A fitted model's guesses for real and hypothetical materials (not first-principles results)

[ML-r²SCAN] CuO6Sr2Ta (Fm-3m): Debye temperature from the first moment of the phonon density of states = 598 K
[ML-r²SCAN] F6PdZr (P-31c): Debye temperature from the first moment of the phonon density of states = 502 K
[ML-r2SCAN+rVV10] CaMg2As2 (P-3m1): Debye temperature from the first moment of the phonon density of states = 364 K
[ML-r²SCAN] Cu2F6Sn (Pnnm): Debye temperature from the first moment of the phonon density of states = 445 K
[ML-r²SCAN] AsCdPSi (Cc): Debye temperature from the first moment of the phonon density of states = 443 K
[ML-r²SCAN] Fr4NpO5 (I4/m): Debye temperature from the first moment of the phonon density of states = 371 K
[ML-r²SCAN] MnNi2Zn (Fm-3m): Debye temperature from the first moment of the phonon density of states = 379 K
[ML-r2SCAN+rVV10] AlAs4LiSi2 (I-4): Debye temperature from the first moment of the phonon density of states = 482 K
[ML-r²SCAN] In3O4V (P63): Debye temperature from the first moment of the phonon density of states = 517 K
[ML-r2SCAN+rVV10] Al2Cl8Ge (Fdd2): Debye temperature from the first moment of the phonon density of states = 378 K
[ML-r²SCAN] Ga3LaPd (I4mm): Debye temperature from the first moment of the phonon density of states = 250 K
[ML-r2SCAN+rVV10] ThTe2 (C2/m): Debye temperature from the first moment of the phonon density of states = 182 K
[ML-r²SCAN] zinc indate (Pnma): Debye temperature from the first moment of the phonon density of states = 613 K
[ML-r2SCAN+rVV10] Ba2GeS10Sc4 (P42/mbc): Debye temperature from the first moment of the phonon density of states = 396 K
[ML-r²SCAN] Na2MoO4 (Fddd): Debye temperature from the first moment of the phonon density of states = 629 K
[ML-r²SCAN] rubidium peroxide (P-62m): Debye temperature from the first moment of the phonon density of states = 378 K
[ML-r²SCAN] Bi17HfO36Y6 (P1): Debye temperature from the first moment of the phonon density of states = 510 K
[ML-r²SCAN] AgBiO2 (R-3m): Debye temperature from the first moment of the phonon density of states = 433 K
[ML-r2SCAN+rVV10] O4W (P4/ncc): Debye temperature from the first moment of the phonon density of states = 780 K
[ML-r²SCAN] Bi2BrNdO4 (P4/mmm): Debye temperature from the first moment of the phonon density of states = 466 K
[ML-r²SCAN] strontium tellurate (I41/a): Debye temperature from the first moment of the phonon density of states = 656 K
[ML-r2SCAN+rVV10] SeSiTe (C2/m): Debye temperature from the first moment of the phonon density of states = 358 K
[ML-r²SCAN] B2Rh3Sr (P6/mmm): Debye temperature from the first moment of the phonon density of states = 502 K
[ML-r²SCAN] Hf9SbAs2S12 (I-42m): Debye temperature from the first moment of the phonon density of states = 373 K
[ML-r2SCAN+rVV10] Ca5SnTe6 (C2/m): Debye temperature from the first moment of the phonon density of states = 225 K
[ML-r²SCAN] ScSe3Y (R-3): Debye temperature from the first moment of the phonon density of states = 281 K
[ML-r²SCAN] AsBa3Sb (Pnma): Debye temperature from the first moment of the phonon density of states = 156 K
[ML-r²SCAN] CuN2Zr (P3m1): Debye temperature from the first moment of the phonon density of states = 625 K
[ML-r2SCAN+U] Mg2Mn3O17Te6 (P4322): Debye temperature from the first moment of the phonon density of states = 636 K
[ML-r²SCAN] AgAsO4Pb (Pmn21): Debye temperature from the first moment of the phonon density of states = 583 K
[ML-r²SCAN] GaS6Ti3 (P-31c): Debye temperature from the first moment of the phonon density of states = 423 K
[ML-r2SCAN+U] CuFeP4S12 (C2): Debye temperature from the first moment of the phonon density of states = 508 K